At the ML-DFT (r2SCAN) level, crystalline Nb3Cr on amorphous ZrO2 (remark: a learned potential made the glass; this method failed a lab check) shows an effective work function of 3.7 eV.
At the ML-DFT (r2SCAN) level, TiLa on top of amorphous Al₂O₃, interfacial oxygen 2 nm⁻² (remark: a learned potential made the glass; this method failed a lab check) shows an effective work function of 3.2 eV.
According to ML-DFT (r2SCAN), SbPd on top of amorphous Al₂O₃, interfacial oxygen 7 nm⁻² (remark: a learned potential made the glass; this method failed a lab check) has an effective work function of 5.8 eV.
At the ML-DFT (r2SCAN) level, crystalline Zr₃Nb on top of amorphous Al₂O₃, interfacial oxygen 7 nm⁻² (remark: a learned potential made the glass; this method failed a lab check) shows an effective work function of 3.5 eV.
At the ML-DFT (r2SCAN) level, crystalline Ir3Ni on amorphous ZrO2 (remark: a learned potential made the glass; this method failed a lab check) shows an effective work function of 4.9 eV.
At the ML-DFT (r2SCAN) level, Ti₃Nb on top of amorphous HfSiO₄ (remark: a learned potential made the glass; this method failed a lab check) shows an effective work function of 4.0 eV.
At the ML-DFT (r2SCAN) level, CuSi3 on amorphous Al2O3 (remark: a learned potential made the glass; this method failed a lab check) shows an effective work function of 4.1 eV.
At the ML-DFT (r2SCAN) level, Fe₃W on top of amorphous HfO₂, interfacial oxygen 4.5 nm⁻² (remark: a learned potential made the glass; this method failed a lab check) shows an effective work function of 4.5 eV.